Formula; Space group; Case; Method; Tunnelling percent of conductivity
MoLaO₄; C2/c; for T = 300 K; ML-r²SCAN+U; 13
MnCs₂O₂; Ibam; for T = 300 K; ML-r²SCAN+rVV10; 15
NbFeMnO₆; P4₂nm; for T = 300 K; ML-r²SCAN+U; 8
LaCe2GeN5; I4/mcm; at 300 K; ML-r²SCAN; 13
ThSe2; R-3m; at 300 K; ML-r²SCAN+rVV10; 1
HfThN₂Te; I4̄m2; for T = 300 K; ML-r²SCAN; 1
B1 KF; -; for T = 300 K; ML-r²SCAN; 2
LaSc₃Al₄O₁₂; C2/c; for T = 300 K; ML-r²SCAN; 11
AsNiTaO6; P42nm; at 300 K; ML-r²SCAN+U; 4
Fe₃Tm₂La₂Se₃S₉; Pmn2₁; for T = 300 K; ML-r²SCAN; 24
Be₃Ge₂O₇; I4/mmm; for T = 300 K; ML-r²SCAN; 2
Ba2UO2(PO4)2; P-1; at 300 K; ML-r²SCAN; 21
CrScMgO₄; Imma; for T = 300 K; ML-r²SCAN+U; 1
AlCuLa₂Se₅; Cmc2₁; for T = 300 K; ML-r²SCAN+rVV10; 15
SnK₂CsTe₃; P2₁/c; for T = 300 K; ML-r²SCAN+rVV10; 38
PtSe₂; P3̄m1; for T = 300 K; ML-r²SCAN+rVV10; 0
Al₂Mg₂Te₂Se₃; R3̄m; for T = 300 K; ML-r²SCAN+rVV10; 4
NiSrBaP₂; Cmc2₁; for T = 300 K; ML-r²SCAN+rVV10; 4
FeSrO₄; I4₁/amd; for T = 300 K; ML-r²SCAN; 9
InZnSbTe; Cc; for T = 300 K; ML-r²SCAN+rVV10; 1
AgGa5S8; P-42m; at 300 K; ML-r²SCAN+rVV10; 3
Mg2Sn2AsN3; C2; at 300 K; ML-r²SCAN; 0
Mo2IBr10Cl2; P-1; at 300 K; ML-r²SCAN+U+rVV10; 20
InLaBa₂S₅; Cmc2₁; for T = 300 K; ML-r²SCAN+rVV10; 9